Within ML-r²SCAN+rVV10, Pnma Ni2Si(100) on P63/mmc WSe2(0001) is found to have a shortest interfacial contact distance of 2.35 Å.

Within ML-DFT-r2SCAN, Ca3Ga2Ge4O14 (P321) is found to have a vibrational free energy at 200 K of 59.7 meV per atom.

RuInBa2O6(100) surface (Fm-3m) (from the bulk band edges) was studied in ML-DFT-r2SCAN, where its conduction band minimum below the vacuum level equals 3.07 eV.

Within ML-DFT-r2SCAN, Sr3Al2Ge4Rh2 (C2/m) is found to have an imaginary part of the interband dielectric function at 3 eV of 11.3.

YIr2 on top of 3C-SiC(100) was studied in ML-r²SCAN with HSE06 band edges (remark: this method failed a lab check), where its p-type barrier height equals 1.56 eV.

Gd2O6Se (C2/c) was studied in ML-r²SCAN + SOC, where its spin-splitting parameter α of the conduction band equals 0.0000 eV Å.

Within ML-DFT-r2SCAN, ZnNi3Sc4 (P63/mmc) is found to have a bare conduction-electron plasma energy Ep of 3.59 eV.

Within ML-r²SCAN+U+rVV10, Fe2Hf2Y2Ba3O13 (I4/mmm) is found to have an energy by which FM order is favored over the best competing order of -129 meV per magnetic atom.

SrAlRhO4 (Imma) was studied in ML-DFT-r2SCAN, where its αe equals 11.1 Å³ per formula unit.

Within ML-DFT-r2SCAN, SnRh3Sr3 (Cmcm) is found to have a ρ0λ product of 28.4 ×10⁻¹⁶ Ω m².

Within ML-DFT-r2SCAN, Sc10V6Si8Sn6Ir3 (Amm2) is found to have an imaginary part of the interband dielectric function at 2 eV of 20.3.

Within ML-r²SCAN+rVV10 shifted to the HSE06 gap, C24H24NaN6O8S2 (P-1) is found to have a Δn(589 nm) of 0.60.

Within ML-r²SCAN+rVV10, SnY2Te (I41/amd) is found to have an imaginary part of the dielectric function at 633 nm of 11.8.

CaBa2Si2O7 (P-421m) was studied in ML-r²SCAN shifted to the HSE06 gap, where its n(E ⊥ c) at 589 nm equals 1.69.

TlYCaBr6 (P312) was studied in ML-r²SCAN + SOC, where its spin splitting of the valence band equals 7.17 meV.

Within ML-DFT-r2SCAN, GaCuNiSr (R3m) is found to have an intensity reflection coefficient at 650 nm of 56.2 %.